CuAsSe2 (P-4m2) / ML-r2SCAN+rVV10 / vibrational free energy at 200 K -5 meV/atom
HgPdAs2O7 (Pmmm) / ML-DFT-r2SCAN / vibrational free energy at 200 K 54 meV/atom
V7Sb3N (P2/m) / ML-DFT-r2SCAN / vibrational free energy at 200 K 24 meV/atom
C18H8S6 (P2_1/c) / ML-r2SCAN+rVV10 / vibrational free energy at 200 K 167 meV/atom
RbLuF4 (Cmcm) / ML-DFT-r2SCAN / vibrational free energy at 200 K 16 meV/atom
CaSc2Ge3P6O25 (P2_1/m) / ML-DFT-r2SCAN / vibrational free energy at 200 K 87 meV/atom
Ba3Sc4Zn2As3P4 (P-1) / ML-DFT-r2SCAN / vibrational free energy at 200 K 8 meV/atom
yttrium copper oxide Y2CuO4 (P2_1/c) / ML-DFT-r2SCAN / vibrational free energy at 200 K 47 meV/atom
C4H14F5N2Sc (Ibam) / ML-r2SCAN+rVV10 / vibrational free energy at 200 K 201 meV/atom
rubidium gadolinium gallium fluoride Rb5Gd3Ga2F20 (P4/mmm) / ML-DFT-r2SCAN / vibrational free energy at 200 K 21 meV/atom
lithium gold sulfide Li3AuS2 (Ibam) / ML-DFT-r2SCAN / vibrational free energy at 200 K 26 meV/atom
intermetallic Ca4SnMn (R-3m) / ML-DFT-r2SCAN / vibrational free energy at 200 K -6 meV/atom